Estimates, from a fitted model

Columns: ML-estimated thermal conductivity κ [W/(m K)]; ML-estimated bulk modulus [GPa]; ML-estimated heat of formation [eV/atom]; ML-estimated melting temperature [K]
Mg<sub>0.95</sub>Hg<sub>0.05</sub>Se | 2.43, 62, -1.45, 1651
FeCoO<sub>3</sub> | 11.1, 220, -1.52, 1670
Rb<sub>2</sub>TaKS<sub>4</sub> | 0.89, 17, -1.43, 1086
KGdW<sub>2</sub>O<sub>7.7</sub>S<sub>0.3</sub> | 2.47, 90, -2.63, 1394
YbDySiO<sub>5</sub> | 3.41, 140, -3.67, 2258
Fe<sub>3</sub>Sb<sub>2</sub>S<sub>2</sub>I<sub>11</sub> | 0.67, 14, -0.32, 601
AlVW2 | 23.2, 240, -0.16, 2244
SrInO(PO<sub>4</sub>) | 2.53, 100, -2.75, 1832
Sm2C2O7 | 1.53, 110, -2.78, 1466
Cs6Na9Al5Sb6P4 | 0.94, 23, -0.63, 1043
EuAsSe<sub>3</sub> | 1.02, 42, -1.04, 1030
CoSbSe | 6.3, 110, -0.37, 1305
ZnO0.97S0.03 (P63mc) | 22.3, 140, -1.81, 2091
Pd<sub>3</sub>Si<sub>2</sub>Se<sub>6</sub> | 3.35, 28, -0.47, 957
Al<sub>0.25</sub>Ga<sub>0.75</sub>Te | 5.1, 28, -0.54, 1081
LiCr0.62Lu0.38F4 | 1.97, 66, -3.39, 1157
Cr<sub>2</sub>Sb (Imm2) | 9.4, 90, -0.03, 1438
ZnAs0.6P0.4 | 1.83, 72, -0.24, 1077
Tm2Fe10Ge3S3Se16 | 1.46, 54, -0.64, 1209
PtCu<sub>2</sub>Br<sub>6</sub> | 1.31, 16, -0.44, 589
CrAsO | 6.0, 72, -1.24, 1419
HfAg<sub>2</sub>HgSe<sub>4</sub> | 0.353, 41, -0.60, 1101
Al<sub>2</sub>SnO<sub>5</sub> | 7.7, 180, -2.87, 2096
Li2ZrSeO6 | 3.56, 120, -2.22, 1393
Co0.7Fe2.3O4 | 7.6, 190, -1.64, 1688
Eu3AlP3 | 1.78, 55, -1.34, 1747
ErO2Tl | 1.88, 90, -2.63, 1695
Sr<sub>0.95</sub>Zn<sub>0.05</sub>CO<sub>3</sub> | 1.26, 63, -2.52, 1324
KHg<sub>0.4</sub>Pb<sub>1.6</sub>Cl<sub>5</sub> | 0.387, 21, -1.43, 682
As12Fe4Tb | 2.92, 120, -0.37, 1367
La<sub>0.5</sub>Ce<sub>0.5</sub>Sb<sub>0.94</sub> | 1.62, 65, -1.32, 1938
Zr<sub>0.25</sub>Ti<sub>0.75</sub>O<sub>2</sub> | 3.17, 180, -3.39, 2053